Estimates for ideal, clean interfaces

Compound & Method & Interface separation energy [J/m²] \\
\hline
ZnGa$_{2}$Se$_{4}$ (001) (I$\bar{4}$) grown on KZnF$_{3}$ (100) (Pm$\bar{3}$m) & surrogate r²SCAN+rVV10 & 0.72 \\
Ni$_{3}$P (100) (I$\bar{4}$) grown on Co$_{2}$Al$_{9}$ (001) (P2$_{1}$/c) & surrogate r²SCAN+rVV10 & 3.43 \\